Surrogate-model predictions (not calculations)

| Crystal | Symmetry | Theory | Result |
|---|---|---|---|
| orthorhombic CsGdMgTe$_{3}$ | Cmcm, orthorhombic | ML-r2SCAN+rVV10 | m*$_{DOS}$ (electrons) 10.1 m_e |
| monoclinic Nb$_{5}$H$_{3}$CdN$_{5}$O$_{2}$ | P2$_{1}$/c, monoclinic | ML-r2SCAN+rVV10 | elastic modulus c$_{11}$ 322 GPa |